Machine-learning estimates, not calculations

## zircon-type hafnium silicate in I4$_1$/amd, #141, diffusion of interstitial molybdenum, q = +3
ML-predicted r2SCAN results
migration barrier: 1.07 eV

## garnet YAG in Ia$\bar{3}$d, #230, diffusion of interstitial tantalum, q = +1
ML-predicted r2SCAN results
migration barrier: 1.25 eV

## monoclinic zirconia in P2$_1$/c, #14, diffusion of interstitial gallium, q = -1
surrogate HSE06 results
migration barrier: 2.11 eV

## HfZrO4 in Pc, Mn migration by the interstitial mechanism, ordered ferroelectric, charge +3
ML-estimated r2SCAN results
migration barrier: 2.15 eV

## 3C-silicon carbide in F$\bar{4}$3m, #216, diffusion of interstitial hafnium, q = 0
surrogate HSE06 results
migration barrier: 1.78 eV

## zinc-blende gallium antimonide in F$\bar{4}$3m, #216, vacancy-mediated cadmium diffusion on the gallium sublattice, q = 0
ML-predicted r2SCAN results
migration barrier: 1.64 eV

## rock-salt magnesium oxide in Fm$\bar{3}$m, #225, diffusion of interstitial carbon, q = +2
ML-estimated r2SCAN results
migration barrier: 2.28 eV

## bixbyite scandium oxide in Ia$\bar{3}$, #206, vacancy-mediated selenium diffusion on the oxygen sublattice, q = 0
ML-predicted r2SCAN results
migration barrier: 3.13 eV

## Si in Fd-3m, La migration by the interstitial mechanism, diamond-cubic, charge +1
ML-estimated r2SCAN results
migration barrier: 1.48 eV

## diamond-cubic germanium in Fd$\bar{3}$m, #227, vacancy-mediated hydrogen diffusion on the germanium sublattice, q = +1
ML-r2SCAN results
migration barrier: 1.11 eV

## rock-salt tantalum carbide in Fm$\bar{3}$m, #225, vacancy-mediated fluorine diffusion on the tantalum sublattice
ML-predicted r2SCAN results
migration barrier: 4.65 eV

## GeO2 in P42/mnm, Sr migration by the vacancy mechanism, rutile, on Ge's site, paired with a vacancy of Ge, charge -6
surrogate r2SCAN results
migration barrier: 2.73 eV

## Al2O3 in R-3c, As migration by the interstitial mechanism, corundum, charge +3
ML-r2SCAN results
migration barrier: 2.97 eV

## zinc-blende ZnSe in F$\bar{4}$3m, #216, vacancy-mediated zirconium diffusion on the zinc sublattice, q = -2
ML-predicted r2SCAN results
migration barrier: 1.7 eV

## hcp cobalt in P6$_3$/mmc, #194, vacancy-mediated sodium diffusion on the cobalt sublattice
ML-estimated r2SCAN results
migration barrier: 1.27 eV

## In2O3 in Ia-3, Sb migration by the interstitial mechanism, bixbyite, charge -1
ML-r2SCAN results
migration barrier: 1.34 eV

## zinc-blende gallium arsenide in F$\bar{4}$3m, #216, vacancy-mediated chlorine diffusion on the arsenic sublattice, q = +3
surrogate HSE06 results
migration barrier: 2.34 eV

## β-gallium oxide in C2/m, #12, vacancy-mediated tantalum diffusion on the gallium sublattice, q = -1
ML-r2SCAN results
migration barrier: 2.7 eV

## bulk 2H-molybdenum disulfide in P6$_3$/mmc, #194, diffusion of interstitial tungsten, q = +2
estimated r2SCAN results
migration barrier: 1.23 eV

## zinc-blende boron nitride in F$\bar{4}$3m, #216, diffusion of interstitial palladium, q = +2
estimated HSE06 results
migration barrier: 2.15 eV

## cuprite cuprous oxide in Pn$\bar{3}$m, #224, diffusion of interstitial fluorine, q = +1
ML-estimated r2SCAN results
migration barrier: 0.85 eV

## hexagonal lanthanum oxide in P$\bar{3}$m1, #164, diffusion of interstitial arsenic, q = +5
estimated r2SCAN results
migration barrier: 1.65 eV

## HfO2 in Pca21, B migration by the vacancy mechanism, polar orthorhombic, on Hf's site, paired with a vacancy of Hf, charge -5
ML-estimated r2SCAN results
migration barrier: 2.18 eV

## Ni in Fm-3m, As migration by the vacancy mechanism, fcc, on Ni's site, paired with a vacancy of Ni
estimated r2SCAN results
migration barrier: 1.24 eV